These calculated values have been blurred a little, so none is exact

crystal; symmetry; system; method; remark; result
GaSb; F-43m; interstitial vanadium diffusion, zinc-blende, 2+ charge state, unpaired electrons: 3; approximate r2SCAN; -; migration barrier for 3D percolation 1.14 eV
α-quartz SiO2; -; carbon on the oxygen site; approximate HSE06; -; ε(+2/0) above the valence band maximum 2.03 eV
rhombohedral LaAlO3; -; interstitial H and an empty O lattice site on neighbouring sites; approximate HSE06; the atom fills the vacancy; binding energy of the +1 complex 3.9 eV
diamond cubic Si; Fd-3m; Bi at a Si site paired with the Si vacancy; approximate HSE06; -; complex binding energy, Bi_Si(+1) + v_Si(0) → Bi_Si–v_Si(+1) 1.44 eV
β-Ga2O3; C2/m; Al_Ga-Li_Ga complex; approximate HSE06; -; pair binding energy at total charge -2 0.41 eV
cubic BAs; F-43m; As on the B site; approximate HSE06; -; +1/0 charge-state transition energy above the VBM 1.77 eV
wurtzite GaN; P63mc; Li_Ga-O_N complex; approximate HSE06; -; binding energy (positive if they attract) (Li_Ga(-2) + O_N(+1) → Li_Ga–O_N(-1)) 1.39 eV
TiO2; P42/mnm; Cl_O + V_O complex in charge state +3, rutile; approximate r2SCAN; -; migration barrier (in all three dimensions) 1.18 eV
4H-SiC; -; first-neighbour pair formed by a vacancy left by a missing Si atom and N at a site normally held by C; approximate HSE06; N_C–v_Si can rearrange into a lower defect; -2/-3 charge-state transition energy above the VBM 2.24 eV
m-HfO2; -; complex of F at an O site and substitutional Ti on the Hf sublattice; approximate HSE06; -; transition level above valence band (+1/0) 2.76 eV
cubic Y2O3; Ia-3; substitutional F on the O site next to H at an interstitial site; approximate HSE06; -; pair binding energy (F_O(-1) + H_i(-1) → F_O–H_i(-2)) -0.24 eV
zinc-blende InP; -; substitutional C on the P site directly beside the Si_In substitutional defect; approximate HSE06; -; binding energy (positive if they attract) (between neutral defects) 2.09 eV
bixbyite In2O3; -; first-neighbour pair formed by Mo occupying one In site and Sn occupying one In site; approximate HSE06; -; fixed-charge binding energy (q = +4) -1.05 eV
zinc-blende ZnTe; -; +1 state of the interstitial H atom; approximate HSE06; -; energy barrier for diffusion (excluding formation) (in all three dimensions) 0.52 eV
bulk 2H-WS2; -; O_S substitutional defect immediately neighbouring O on the S sublattice; approximate HSE06; -; binding energy for all-neutral constituents 0.41 eV
Hf0.5Zr0.5O2 in hafnia's polar orthorhombic form, with Hf and Zr in alternate (001) planes; -; nearest-neighbor pair of Y substituting for Zr and Ga at a Hf site; approximate HSE06; "the host may rearrange around Ga_Hf–Y_Zr(+2); the host may rearrange around Ga_Hf–Y_Zr(+1)"; transition level below conduction band (+2/+1) 4.92 eV
α-Al2O3; -; Si at a site normally held by Al and Zn substituting for Al side by side; approximate HSE06; -; E(+1/0) − E_VBM 0.65 eV
GaAs; -; S substituting As and migrating via a As vacancy carrying total charge +2, zinc-blende; approximate HSE06; The guest and the vacancy have formal charges of one sign, so they may repel, and be kept together only by the definition; energy barrier for diffusion (excluding formation) (in all three dimensions) 2.58 eV
monoclinic ZrO2; P21/c; first-neighbour pair formed by substitutional La on the Zr site and H at an interstitial site; approximate HSE06; -; CBM-referenced depth of ε(0/-2) 1.45 eV
wurtzite AlN; -; Sc_Al-V_Al complex; approximate HSE06; "Sc_Al–v_Al can rearrange into a lower defect; v_Al can rearrange into a lower defect"; binding energy associated with Sc_Al(0) + v_Al(+1) → Sc_Al–v_Al(+1) -0.06 eV
quartz-type GeO2; -; Y on Ge's site next to Y on Ge's site; approximate HSE06; Y_Ge can rearrange into a lower defect; energy gain upon Y_Ge(0) + Y_Ge(0) → Y_Ge–Y_Ge(0) 2.84 eV
InGaZnO4; P2/m; nearest-neighbor pair of an O vacancy and a vacancy on the O site, an ordered alloy; approximate HSE06; -; ε(+2/0) referenced to the valence band edge 2.65 eV
zinc-blende SiGe; -; As occupying one Si site with interstitial O as its nearest neighbour, an ordered alloy; approximate HSE06; As_Si–O_i(+1) can rearrange into a lower defect; complex binding energy for total charge +1 0.35 eV
α-BeO; -; B_Be-Li_Be pair; approximate HSE06; -; binding energy (positive if they attract) (Fermi level at mid-gap) 1.08 eV